ML-HSE06 hybrid DFT predicts that the (10-10) surface of NaTlSO4 (space group P31c) (from the bulk band edges) has an ionisation energy of 6.81 eV.
ML-HSE06 hybrid DFT gives the (10-1) surface plane of monoclinic CaO2 (space group C2/c, no. 15) (from the bulk band edges) an ionisation energy of 6.15 eV.
ML-HSE06 hybrid DFT gives the (0001) surface of Ba3Cr2O8 (space group R-3m) (from the bulk band edges) an ionisation energy of 3.39 eV.
ML-HSE06 hybrid DFT gives the (100) surface plane of tetragonal CuEuSeF (space group P4/nmm, no. 129) (from the bulk band edges) an ionisation energy of 3.84 eV.
ML-r2SCAN meta-GGA gives the (101) surface plane of tetragonal MoSc2O6 (space group I-42m, no. 121) (from the bulk band edges) an ionisation energy of 7.44 eV.
ML-HSE06 hybrid DFT predicts that the (010) surface of Ga2Ge2O7 (space group P21/c) (from the bulk band edges) has an ionisation energy of 9.17 eV.
ML-HSE06 hybrid DFT predicts that the (110) surface plane of orthorhombic SnCdAg2S4 (space group Pna2_1, no. 33) (from the bulk band edges) has an ionisation energy of 6.37 eV.
ML-r2SCAN+rVV10 predicts that the (001) surface of CaCuInTe3 (space group Cm) (from the bulk band edges) has an ionisation energy of 4.97 eV.
ML-HSE06 hybrid DFT gives the (110) surface plane of tetragonal Rh5Ta4Sb5 (space group I-4, no. 82) (from the bulk band edges) an ionisation energy of 4.93 eV.
ML-HSE06 hybrid DFT gives the (10-2) surface of SnBiO3F (space group P21/c) (from the bulk band edges) an ionisation energy of 7.50 eV.
ML-HSE06 hybrid DFT gives the (11-2) surface of HfSeO5 (space group C2/c) (from the bulk band edges) an ionisation energy of 8.96 eV.
ML-r2SCAN meta-GGA predicts that the (100) surface of Sr2LaNb3O11 (space group Immm) (from the bulk band edges) has an ionisation energy of 5.58 eV.
ML-HSE06 hybrid DFT predicts that the (100) surface plane of orthorhombic CdSe (space group Pnma, no. 62) (from the bulk band edges) has an ionisation energy of 6.20 eV.
ML-r2SCAN meta-GGA gives the (0001) surface of Mg3Ga9As11 (space group R3m) (from the bulk band edges) an ionisation energy of 4.71 eV.
ML-r2SCAN+rVV10 gives the (001) surface plane of tetragonal LiSe (space group P4/nmm, no. 129) (from the bulk band edges) an ionisation energy of 5.51 eV.
ML-r2SCAN meta-GGA predicts that the (11-20) surface plane of rhombohedral BiAlZnTe (space group R3m, no. 160) (from the bulk band edges) has an ionisation energy of 4.71 eV.
ML-HSE06 hybrid DFT predicts that the (110) surface of Sb2O3 (space group P21/m) (from the bulk band edges) has an ionisation energy of 5.77 eV.
ML-r2SCAN meta-GGA gives the (111) surface plane of cubic AgNa2Sb (space group F-43m, no. 216) (from the bulk band edges) an ionisation energy of 2.33 eV.
ML-HSE06 hybrid DFT predicts that the (001) surface plane of monoclinic Ti11NiO24 (space group P2, no. 3) (from the bulk band edges) has an ionisation energy of 8.10 eV.
ML-r2SCAN meta-GGA predicts that the (301) surface plane of triclinic SrFe2P4O14 (space group P-1, no. 2) (from the bulk band edges) has an ionisation energy of 8.38 eV.
ML-r2SCAN meta-GGA predicts that the (01-1) surface of BaLu2Al6Zn3Sn3O19 (space group P-1) (from the bulk band edges) has an ionisation energy of 5.68 eV.
ML-HSE06 hybrid DFT predicts that the (091) surface plane of orthorhombic TaLaON2 (space group Pna2_1, no. 33) (from the bulk band edges) has an ionisation energy of 5.38 eV.
ML-HSE06 hybrid DFT predicts that the (100) surface plane of monoclinic Nb3Rb2O5Cl7 (space group C2/c, no. 15) (from the bulk band edges) has an ionisation energy of 7.74 eV.
ML-HSE06 hybrid DFT predicts that the (111) surface plane of triclinic ordered HfMg0.25Zn0.75Ni2Te2 (space group P1, no. 1) (from the bulk band edges) has an ionisation energy of 4.44 eV.